At the ML-r²SCAN level, SrPuO3 (R-3m, #166) shows a ΔHf of -3.33 eV atom⁻¹.
At the ML-r²SCAN level, Zn2MgWN4 (I4/mmm, #139) shows a conduction-band effective mass of 0.43 m0.
At the ML-r²SCAN level, Sc2Pd2Bi (P4/mbm, #127) shows an incompressibility of 104 GPa.
According to ML-r²SCAN, PdZr on amorphous HfO2 with 4.5 O/nm² between them (remark: a learned potential made the glass) has an unrelaxed interfacial separation energy per unit area of 3.86 J/m^2.
At the ML-r²SCAN on a learned potential's paths level, Zn migration by the interstitial mechanism in Zn3(BH4)3(BO3) (Cmc21) (charge: 2, path: the easiest) shows a diffusion barrier of 0.63 eV.
According to ML-r²SCAN, crystalline Zr3ScC4 on amorphous ZrO2 with 2 O/nm² between them (remark: a learned potential made the glass; this method failed a lab check) has an effective gate work function φm,eff of 3.49 eV.
At the ML-DD-r²SCANH with spin-orbit coupling level, Rb3Ca2In3SiO10 (R-3m, #166) shows a predicted band-gap energy of 4.87 eV.
At the ML model of a dielectric-dependent hybrid + spin-orbit coupling level, the junction between PbZrxTi1−xO3 (x = 0.75) and KTaO3 on SrTiO3(001) (remark: this method failed a lab check) shows a band offset CBM(KTaO3) − CBM(PbZr0.75Ti0.25O3) of -0.43 eV.
At the ML-r²SCAN+rVV10 level, MnHf17Se36 (Amm2, #38) shows an incompressibility of 38.1 GPa.
At the ML-r²SCAN level, Ti10Nb5CrN8 (P-3m1, #164) shows a G of 124 GPa.
According to ML-HSE06, In14Ge7Ru26Rh (Pmmm, #47) has a predicted band-gap energy of 0.00 eV.
According to ML-r²SCAN, a neutral O vacancy in CoCu7Ir2O12 (R3m) (O-rich) has a ΔEf of 2.20 eV.